Estimated by a model fitted to DFT

Fm-3m LaH2(110) on R-3c LaCuO3(01-12) was studied in ML-predicted r2SCAN+rVV10, where its interfacial work of separation equals 4.7 J/m2.
Within ML-predicted r2SCAN+rVV10, I4/mcm TlInSe2(110) on P-3m1 Sm2O2Se(01-11) is found to have an interfacial work of separation of 0.47 J/m2.
Within ML-predicted r2SCAN+rVV10, tetragonal SrMoO4 (101) with a monoclinic ScTaO4 (010) overlayer is found to have an interfacial work of separation of 0.86 J/m2.
Within ML-predicted r2SCAN+rVV10, Fm-3m TbAs(100) on Pm-3m CoGa(110) is found to have an interfacial work of separation of 1.73 J/m2.
Within ML-predicted r2SCAN+rVV10, trigonal Si3N4 (10-10) with a C15 YPt2 (110) overlayer (remark: this method failed a lab check: work of separation) is found to have an interfacial work of separation of 3.45 J/m2.
tetragonal NbP (001) with a WC-type MoP (10-11) overlayer was studied in ML-predicted r2SCAN+rVV10, where its interfacial work of separation equals 4.28 J/m2.
Within ML-predicted r2SCAN+rVV10, P63/mcm Ta5N6(0001) on P6/mmm YCo5(0001) is found to have an interfacial work of separation of 4.21 J/m2.
rhombohedral CaCN2 (01-12) with an orthorhombic ZnSiN2 (010) overlayer was studied in ML-predicted r2SCAN+rVV10, where its interfacial work of separation equals 1.28 J/m2.
cubic NbC (100) with a cubic TbHg (110) overlayer was studied in ML-predicted r2SCAN+rVV10, where its interfacial work of separation equals 2.18 J/m2.
TiSi2-type RuAl2 (101) with an orthorhombic TlF (100) overlayer was studied in ML-predicted r2SCAN+rVV10, where its interfacial work of separation equals 0.62 J/m2.
Within ML-predicted r2SCAN+rVV10, orthorhombic NbB (010) with a cubic BaMoO3 (110) overlayer is found to have an interfacial work of separation of 2.89 J/m2.
fcc Cu (110) with a hexagonal Sr (0001) overlayer was studied in ML-predicted r2SCAN+rVV10, where its interfacial work of separation equals 2.24 J/m2.
Within ML-predicted r2SCAN+rVV10, fcc Pd (110) with a cubic LaCd (110) overlayer is found to have an interfacial work of separation of 4.27 J/m2.
Within ML-predicted r2SCAN+rVV10, cubic MgAl2O4 (100) with a defect chalcopyrite ZnIn2Se4 (001) overlayer is found to have an interfacial work of separation of 1.07 J/m2.
a film of Pb (111) on Pd2Si (11−21) (Fe2P type) was studied in ML-predicted r2SCAN+rVV10 (remark: this method has passed no lab check, and failed one on pairs that react), where its interfacial work of separation equals 1.57 J/m2.
Within ML-predicted r2SCAN+rVV10, NiAs-type RhTe (10-11) with a tetragonal Ti4O5 (100) overlayer is found to have an interfacial work of separation of 2.55 J/m2.
rhombohedral NaInS2 (10-14) with a cubic RbF (100) overlayer was studied in ML-predicted r2SCAN+rVV10, where its interfacial work of separation equals 0.47 J/m2.
orthorhombic SrCaGe (001) with a bcc V (111) overlayer was studied in ML-predicted r2SCAN+rVV10 (remark: this method failed a lab check: work of separation), where its interfacial work of separation equals 1.84 J/m2.
Within ML-predicted r2SCAN+rVV10, tetragonal Cu2ZnGeSe4 (001) with a cubic Si (110) overlayer is found to have an interfacial work of separation of 0.9 J/m2.
Within ML-predicted r2SCAN+rVV10, rhombohedral CaCN2 (11-20) with a hexagonal ZrNi3 (10-11) overlayer (remark: this method failed a lab check: work of separation) is found to have an interfacial work of separation of 1.32 J/m2.
Within ML-predicted r2SCAN+rVV10, bcc Li (110) with a hexagonal Pd2Ge (10-10) overlayer is found to have an interfacial work of separation of 2.3 J/m2.
trigonal SiO2 (01-11) with a β-W (100) overlayer was studied in ML-predicted r2SCAN+rVV10 (remark: this method failed a lab check: work of separation), where its interfacial work of separation equals 2.37 J/m2.
PuBr3-type DyCl3 (010) with a cubic CdS (110) overlayer was studied in ML-predicted r2SCAN+rVV10, where its interfacial work of separation equals 0.18 J/m2.
Within ML-predicted r2SCAN+rVV10, cubic FeCo (110) with a CsCl-type ThTe (111) overlayer is found to have an interfacial work of separation of 2.97 J/m2.